amorphous Ta57Hf43 oxide by ML-r²SCAN with HSE06's shift (remark: a learned potential made the glass; this method failed a lab check) => n at 633 nm 2.099
85.1HfO2–9.2Al2O3–5.7La2O3 glass (mol%) by ML-r²SCAN with HSE06's shift (remark: a learned potential made the glass; this method failed a lab check) => n at 633 nm 2.032